Learned estimates of DFT results for real and hypothetical materials:

When amorphous Ge63W37 oxide is calculated with ML-r2SCAN (remark: a learned potential made the glass), the static dielectric constant is 7.10.
When amorphous ZnO–In2O3–Ga2O3–SnO2 (44 mol% ZnO, 18 mol% In2O3, 15.3 mol% Ga2O3, 22.7 mol% SnO2) is calculated with ML-r2SCAN (remark: a learned potential made the glass), the static dielectric constant is 14.3.
We ran ML-r2SCAN on non-crystalline Al<sub>16.8</sub>Mg<sub>14.1</sub>Si<sub>9.5</sub>Zr<sub>5</sub>O<sub>27.3</sub>N<sub>27.3</sub> (remark: a learned potential made the glass) and found that its static dielectric constant is 11.4.
We ran ML-r2SCAN on amorphous Hf88Sr12 oxide (remark: a learned potential made the glass) and found that its static dielectric constant is 18.0.
When non-crystalline Si<sub>23.7</sub>Ge<sub>8.3</sub>Zr<sub>1.3</sub>O<sub>66.7</sub> is calculated with ML-r2SCAN (remark: a learned potential made the glass), the static dielectric constant is 4.46.
When non-crystalline GaTeSe (atomic ratio Ga:Te:Se = 27:54:19) is calculated with ML-r2SCAN (remark: a learned potential made the glass), the static dielectric constant is 20.6.
When non-crystalline Hf<sub>22.1</sub>Al<sub>10.5</sub>Ba<sub>3.6</sub>O<sub>63.7</sub> is calculated with ML-r2SCAN (remark: a learned potential made the glass), the static dielectric constant is 15.2.
When amorphous Ti43Si32Ni25 oxide is calculated with ML-r2SCAN (remark: a learned potential made the glass), the static dielectric constant is 12.3.
When non-crystalline Ta<sub>19.4</sub>Al<sub>12.9</sub>O<sub>67.7</sub> is calculated with ML-r2SCAN (remark: a learned potential made the glass), the static dielectric constant is 13.1.
We ran ML-r2SCAN on amorphous Ti74Pd15Co11 oxide (remark: a learned potential made the glass) and found that its static dielectric constant is 27.9.
We ran ML-r2SCAN on amorphous Sn48Zn39In8Ge5 oxide (remark: a learned potential made the glass) and found that its static dielectric constant is 14.5.
When non-crystalline Si<sub>31.31</sub>Ti<sub>1.68</sub>Li<sub>0.67</sub>O<sub>66.33</sub> is calculated with ML-r2SCAN (remark: a learned potential made the glass), the static dielectric constant is 4.05.